# Learned estimates of DFT results for possibly hypothetical materials

Compound & Symmetry & Method & Formation energy from the elements [eV atom⁻¹] \\
\hline
LaFSe & P6$_3$/mmc, No. 194 & ML-r2SCAN & -3.34 \\
MnSb$_{12}$O$_{11}$ & I4/mmm, No. 139 & ML-r2SCAN & -1.02 \\